Values estimated by a neural network for materials that may not exist (not first-principles results).

When the (111̄) TiSrSiO₅ surface (P2/c) (from the bulk band edges) is calculated with ML-HSE06, the IP is 7.96 eV.
We ran ML-r2SCAN+rVV10 on CsKAs (P63/mmc) and found that its CBM effective mass is 0.33 m0.